# ML estimates for known or invented materials (not simulated directly)

| Compound | Space group | System | Functional | Remark | Result |
|---|---|---|---|---|---|
| cubic spinel calcium ferrite | - | point defect V_O | ML-r²SCAN with HSE06 band edges | further charges may be stable | (0/−) acceptor level above the valence band 2.99 eV |
| ScSi₃O₆ (0001) | #148 | - | ML-r²SCAN+rVV10 | - | IP 5.31 eV |